formula	symmetry	method	lightness in the CIE L*a*b* color space
triclinic Sc3SbN	P1, #1	ML-r2SCAN	64
monoclinic Sr4Sc3Au2	C2/m, #12	ML-r2SCAN	79
Ni2GaAl3	Fmmm	ML-r2SCAN	78
tetragonal Li2AlCoIrAu2	I4/mmm, #139	ML-r2SCAN	82
monoclinic AuIr5Ga6	P2/m, #10	ML-r2SCAN	76
tetragonal AuNi2Sb2	P4/nmm, #129	ML-r2SCAN	79
hexagonal Ni2ZrSn	P63/mmc, #194	ML-r2SCAN	74
orthorhombic Sr3ScTi4	Immm, #71	ML-r2SCAN	78
orthorhombic FePtNiIr	Pmmm, #47	ML-r2SCAN	85
monoclinic Ca2TiNi2	C2/c, #15	ML-r2SCAN	78
Mg2Ir5PSi2	P4/mbm	ML-r2SCAN	75
Sc2TaCo3	Cmmm	ML-r2SCAN	75
tetragonal Hf2AlRu	P4/mmm, #123	ML-r2SCAN	79
TiPt8Cu2	C2/m	ML-r2SCAN	86
orthorhombic YNiIn3	Pnma, #62	ML-r2SCAN	79
tetragonal SrMn3Nb5Ga6Fe	P4/mmm, #123	ML-r2SCAN	78
tetragonal NbZnAu2	I-4m2, #119	ML-r2SCAN	76
tetragonal CuAu5	P4/mmm, #123	ML-r2SCAN	83
La6TaTi7V4C6	Cm	ML-r2SCAN	77
tetragonal Ca2Ag3Zn4Ni	P-4m2, #115	ML-r2SCAN	89
AuCe4SeS2	P2/m	ML-r2SCAN	70
trigonal Ba16Mg7In11Pd2	P31m, #157	ML-r2SCAN	78
cubic Ti2FeRu	Fm-3m, #225	ML-r2SCAN	82
tetragonal Zr2Mn2Al4Cu11Ir2	P4/nmm, #129	ML-r2SCAN	78
rhombohedral Sc2GaN	R-3m, #166	ML-r2SCAN	75
orthorhombic Ba2Pt9Al16	Immm, #71	ML-r2SCAN	77
ScGe2As2Rh6	P-6	ML-r2SCAN	77
Sr2Fe18Co3Cu4Pt9	Pn-3	ML-r2SCAN	80
orthorhombic ordered Al0.5In0.5ZnGe2As4	Fmm2, #42	ML-r2SCAN	68
orthorhombic Co3Sb3Nb2	Pmmm, #47	ML-r2SCAN	77
LaZrPt	P4/nmm	ML-r2SCAN	77
orthorhombic Ti2Rh3Pt3	Pmmm, #47	ML-r2SCAN	85